Machine-learning estimates, not calculations

surrogate r2SCAN+rVV10 run on Ir(110) deposited on TiAl3(112) finished: work of separation = 5.13 J/m²